ML-r2SCAN with HSE06 band edges gives Ra_{i} in RaSr2O3 [Immm] (at the allowed chemical potentials that minimize its formation energy) (remark: further charges may be stable) a formation energy with Fermi level in mid gap of 4.25 eV. ML-r2SCAN with HSE06 band edges gives HfW2 on GaSb(100) (remark: this method failed a lab check) an electron barrier of 0.37 eV. an ML model of a learned potential predicts that glassy AlSiON (29 at.% Al, 11.3 at.% Si, 47.2 at.% O and 12.5 at.% N) has a density of 2.85 g/cm³. ML-r²SCAN predicts that Ni and V on each other's sites in VNi9Ga2 [P4/mmm] (charge: 0) has an energy to exchange two nearby atoms of 0.52 eV. ML-r²SCAN gives K8AgTe [P-3m1] a bulk modulus of 8.0 GPa. ML-r2SCAN+rVV10 gives gallium sesquioxide(331) surface [Fd-3m] a surface energy of 1.70 J/m2. ML-r²SCAN gives glassy Se-Ge-Ga (21 at.% Ge and 18 at.% Ga, balance Se) (remark: a learned potential made the glass) a static dielectric constant of 11.6. ML-r²SCAN predicts that Mg8IrGa2 [C2/m] has an energy of formation of -0.20 eV/atom. ML-r2SCAN on a learned potential's paths gives Ba diffusion via vacancies in Ba4Nb2O9 [P6_3/m] (ion charge: 2, path: the easiest) a migration barrier of 1.02 eV. ML-r2SCAN and r2SCAN+rVV10 predicts that Na4P2Se6 [Cmce] has an electronic permittivity of 4.84. ML-r2SCAN with HSE06 band edges predicts that W_{Sb} in Sr3Ga3SbSi2O14 [P321] (remark: further charges may be stable) has a transition level above valence band (0/-1) of 5.03 eV. ML-r²SCAN predicts that CaIn5Cu6Ni5 [Immm] has a plasma frequency of 4.40 eV. ML-r2SCAN+rVV10 predicts that Rh(001) on S-ended Ti2SC(0001) (211 MAX structure) (remark: this method failed a lab check) has a work of separation of 2.86 J/m². ML-r²SCAN gives YPaGe2O8(112) surface [I-4m2] an ionization energy of 6.90 eV. ML-r2SCAN with HSE06 band edges gives MoIr on c-BN(001) (remark: this method failed a lab check) an electron barrier of 3.58 eV. ML-r2SCAN+rVV10 predicts that the (111) surface of GePTe2 [P4/mmm] has a work function of 4.55 eV.